Approximate values: calculated results with some random noise added.

The approximate HSE06 data give the complex binding energy (neutral pair from neutral constituents, positive if bound) for the Y–Ta complex (Y_{Hf}–Ta_{Hf}) in monoclinic HfO2 as about 4.7 eV.
Approximate HSE06 predicts the complex binding energy (neutral pair from neutral constituents, positive if bound) for B on Al's site next to C on N's site in wurtzite AlN (P63mc) to be about 1.15 eV.
Property: complex binding energy (neutral pair from neutral constituents, positive if bound); system: the Si–Ga complex (Si_{Hf}–Ga_{Hf}) in ZrHfO4 (Pc, an ordered alloy); approximate HSE06 value: about 0.45 eV.
For the Ga–In complex (Ga_{i}–In_{Ga}) in wurtzite GaN (P6_3mc), the complex binding energy (neutral pair from neutral constituents, positive if bound) at the approximate HSE06 level of theory is about -0.22 eV.
Evaluating the complex binding energy (neutral pair from neutral constituents, positive if bound) for the Li–In complex (Li_{Zn}–In_{Zn}) in wurtzite ZnO (remark: a level of Li_Zn(0) may be missing; Li_Zn probably holds its hole too weakly here) with approximate HSE06 gives about 2.48 eV.
The approximate HSE06 data give the complex binding energy (neutral pair from neutral constituents, positive if bound) for the Li–vacancy complex (Li_{i}–V_{Ga}) in zinc-blende GaAs (F-43m) (remark: the atom fills the vacancy; v_Ga can rearrange into a lower defect) as 2.25 eV.
Approximate HSE06 predicts the complex binding energy (neutral pair from neutral constituents, positive if bound) for F on O's site next to N on O's site in θ-Al2O3 (C2/m) to be 4.30 eV.
This section concerns the Zn–Cl complex (Zn_{Ga}–Cl_{O}) in β-Ga2O3, whose complex binding energy (neutral pair from neutral constituents, positive if bound) in approximate HSE06 is about 4.0 eV.
Applied to F on O's site next to a vacancy of Hf in monoclinic HfO2 (P21/c) (remark: the host may rearrange around F_O–v_Hf(0); the host may rearrange around v_Hf(0)), approximate HSE06 gives the complex binding energy (neutral pair from neutral constituents, positive if bound) as about 4.21 eV.
